Properties predicted by machine learning for materials that may not exist (not simulated directly).

Formula & Method & Remark & Barrier height for holes going from the film to the substrate [eV] \\
\hline
CuAlS$_{2}$ (101)/GaSb (110) junction & ML-r²SCAN+rVV10 with HSE06 band edges & - & -1.24 \\
HfS$_{2}$ (0001)/ThO$_{2}$ (110) junction & ML-r²SCAN+rVV10 with HSE06 band edges & - & -0.62 \\
NaI (100)/Nd$_{2}$O$_{3}$ (0001) junction & ML-r²SCAN+rVV10 with HSE06 band edges & 4f levels left out & 0.59 \\
Pnma LaBO3(101) on Fm-3m MgSe(100) & ML-r²SCAN+rVV10 with HSE06 band edges & - & -2.77 \\